Surrogate-model predictions

SiC, Mn on Si moving with a neighbouring V_Si with charge -2, 3C by ML-estimated r2SCAN → hopping barrier for long-range diffusion 3.73 eV
rutile TiO2 (space group P42/mnm), nearest-neighbour pair of the Re_Ti substitutional defect and Cl on the O sublattice by ML-predicted HSE06 → charge-neutral pair binding energy 0.28 eV
monoclinic ZrO2, N atom at an interstitial site beside Y in place of one Zr atom by ML-predicted HSE06 → charge-conserving binding energy for Y_Zr(-1) + N_i(-2) → Y_Zr–N_i(-3) -0.21 eV
θ-Al2O3, C_Al-Re_Al complex by estimated HSE06 → binding energy in the neutral charge state 1.16 eV
wurtzite GaN, Mg on Ga's site next to interstitial H by surrogate HSE06 → equilibrium binding energy at the valence band's top 0.98 eV
hexagonal La2O3, Mo_La-Sb_La complex by ML-HSE06 (remark: shallow levels aren't counted) → thermodynamic charge transition level (-2/-3) from the valence band 4.41 eV
diamond (C), nearest-neighbour configuration of an interstitial K atom and Ge on the C sublattice by estimated HSE06 (remark: shallow levels aren't counted) → position of the +1/-1 level above the VBM 5.26 eV
hexagonal BN, B_N-W_B complex by ML-HSE06 (remark: shallow levels aren't counted) → ε(+3/+2) above the valence band maximum 0.33 eV
α-quartz SiO2, nearest-neighbor pair of a Cu_i interstitial and a vacant Si site by ML-HSE06 → fixed-charge binding energy for v_Si(-2) + Cu_i(+1) → v_Si–Cu_i(-1) 5.23 eV
wurtzite AlN, nearest-neighbor pair of a chromium atom at an interstitial site and hafnium on the aluminum site by ML-predicted HSE06 → binding energy with pair and constituents neutral 1.29 eV
InGaAs2, Sr on interstitial sites, q = +2, ordered zinc-blende by ML-HSE06 → migration enthalpy 1.25 eV
zinc-blende InP, complex of a phosphorus atom occupying an indium site and interstitial chromium by surrogate HSE06 → binding energy (positive if they attract) (between neutral defects) 1.21 eV
wurtzite ZnO, Mo at a Zn site paired with interstitial H by surrogate HSE06 → stabilization energy of the pair in Mo_Zn(+2) + H_i(+1) → Mo_Zn–H_i(+3) -1 eV
bulk 2H-WSe2, Al_W-V_Se complex by ML-predicted HSE06 (remark: shallow levels aren't counted) → -2/-3 ionization level above the VBM 1.1 eV
bixbyite Sc2O3, -1 state of Mn on the Sc site paired with a Sc vacancy by ML-r2SCAN → migration barrier 2.8 eV
rock-salt MgO, nearest-neighbor pair of a Ba atom occupying a Mg site and B on the Mg site by ML-HSE06 → energy released by the reaction B_Mg(+1) + Ba_Mg(+1) → B_Mg–Ba_Mg(+2) 0.82 eV